| formula | method | remark | formation energy [eV/atom] |
|---|---|---|---|
| amorphous W₀.₄₅Zr₀.₂Si₀.₁₉Sr₀.₁₆O₂.₂₉ | ML-r²SCAN+rVV10 | a learned potential made the glass | -2.8 |
| amorphous Zn61Co39 oxide | ML-r²SCAN+rVV10 | a learned potential made the glass | -1.6 |
| amorphous Te₀.₇₃Ge₀.₁₆P₀.₀₆Sb₀.₀₅ | ML-r²SCAN+rVV10 | a learned potential made the glass | 0.1 |
| amorphous Te₀.₇₂As₀.₂₈ | ML-r²SCAN+rVV10 | a learned potential made the glass | 0.1 |
| amorphous Ge₀.₄₃Se₀.₂₉S₀.₂₈ | ML-r²SCAN+rVV10 | a learned potential made the glass | -0.2 |
| amorphous Zn₀.₄₁Mg₀.₃₁Al₀.₁₉Sn₀.₀₉O₁.₁₉ | ML-r²SCAN+rVV10 | a learned potential made the glass | -2.3 |
| amorphous Ta70H9Co21 at 2.542 g/cm³ | ML-r²SCAN+rVV10 | a learned potential made the glass | 0.2 |
| amorphous In₀.₅₃Ga₀.₃₂Zn₀.₁₂Al₀.₀₃O₁.₄₄ | ML-r²SCAN+rVV10 | a learned potential made the glass | -1.9 |
| amorphous La₀.₅₁B₀.₄₉Ox | ML-r²SCAN+rVV10 | a learned potential made the glass | -3.3 |
| amorphous Lu44Zr31Hf25 oxide | ML-r²SCAN+rVV10 | a learned potential made the glass | -3.7 |
| amorphous Se₀.₅₄P₀.₂₅Ge₀.₂₁ | ML-r²SCAN+rVV10 | a learned potential made the glass | -0.1 |
| amorphous Ba₀.₅₇Nb₀.₃₂Hf₀.₁₁O₁.₅₉ | ML-r²SCAN+rVV10 | a learned potential made the glass | -3.2 |